Output of a DFT surrogate (not calculations).

At the ML-r2SCAN level, amorphous Si86Fe8B6 oxide (remark: a learned potential made the glass) shows a static dielectric constant of 3.97.

At the ML-r2SCAN level, amorphous 77TiO2·23SnO2 (remark: a learned potential made the glass) shows a static dielectric constant of 25.4.